Machine-learning estimates, not calculations

I41/amd WB(001) on Pm-3m CoAl(110) by ML-estimated r²SCAN+rVV10 => work of separation 4.3 J m-2
PtCoO₂(0001) on top of PdAs₂(110) by ML-estimated r²SCAN+rVV10 => work of separation 4 J m-2
YNi₂(110) on top of PdTe₂(0001) by ML-estimated r²SCAN+rVV10 => work of separation 2.5 J m-2
P63/mmc Sr(0001) on Fd-3m ScNi2(111) by ML-estimated r²SCAN+rVV10 => work of separation 2.3 J m-2
4H SiC(101̄0) on top of LiO(101̄0) by ML-estimated r²SCAN+rVV10 => work of separation 1.3 J m-2
ZrO2-terminated BaZrO₃(001) with an AgMg(110) overlayer by ML-estimated r²SCAN+rVV10 (remark: this method failed a lab check: a work of adhesion's change between two substrates) => work of separation 0.9 J m-2
LaSb(100) on top of ZrSi₂(001) by ML-estimated r²SCAN+rVV10 => work of separation 1.3 J m-2
WC(101̄0) on top of WS₂(0001) by ML-estimated r²SCAN+rVV10 (remark: this method failed a lab check: work of separation) => work of separation 0.4 J m-2